Surrogate-model predictions

| compound | space group | system | functional | remark | result |
|---|---|---|---|---|---|
| 2H-MoS2 | - | complex formed by a S vacancy and substitutional Al on the Mo site (VS–AlMo) | ML-predicted HSE06 | shallow levels aren't counted | (0/−1) defect level above the top of the valence band 0.08 eV |
| monoclinic ZrO2 | - | complex formed by substitutional Ta on the Zr site and substitutional Mo on the Zr site (TaZr–MoZr) | surrogate HSE06 | shallow levels aren't counted | (0/−1) defect level above the top of the valence band 4.69 eV |
| 4H-SiC | - | complex formed by a C vacancy and substitutional Sc on the C site (VC–ScC) | ML-HSE06 | shallow levels aren't counted | (0/−1) defect level above the top of the valence band 2.04 eV |
| monoclinic HfO2 | P21/c | La on Hf's site next to interstitial N | estimated HSE06 | shallow levels aren't counted | (+2/+1) defect level above the top of the valence band 1.24 eV |
| cubic In2O3 | - | complex formed by the N interstitial and substitutional Se on the O site (N_i–Se_O) | ML-estimated HSE06 | shallow levels aren't counted | (+3/+1) defect level above the top of the valence band 1.29 eV |
| cuprite (Cu2O) | - | complex formed by the vanadium interstitial and substitutional Cl on the O site | ML-predicted HSE06 | shallow levels aren't counted | (+1/0) defect level above the top of the valence band 1.39 eV |
| Al1 N1 | - | complex formed by substitutional Fe on the Al site and substitutional C on the N site (FeAl–CN) | surrogate HSE06 | shallow levels aren't counted | (+4/+1) defect level above the top of the valence band 0.56 eV |
| alpha-Al2O3 | - | complex formed by an Al vacancy and substitutional Li on the Al site (VAl–LiAl) | ML-estimated HSE06 | shallow levels aren't counted | (−1/−2) defect level above the top of the valence band 1.84 eV |
| Ga1 N1 | - | complex formed by the Cl interstitial and substitutional Na on the Ga site (Cl_i–Na_Ga) | ML-HSE06 | shallow levels aren't counted | (0/−1) defect level above the top of the valence band 0.78 eV |
| Al1 As1 | - | complex formed by substitutional Si on the Al site and substitutional Ca on the Al site (SiAl–CaAl) | ML-predicted HSE06 | shallow levels aren't counted | (+1/0) defect level above the top of the valence band 0.03 eV |
| α-quartz SiO2 | P3221 | complex formed by a Si vacancy and substitutional Te on the O site (VSi–TeO) | ML-HSE06 | shallow levels aren't counted | (−2/−4) defect level above the top of the valence band 7.13 eV |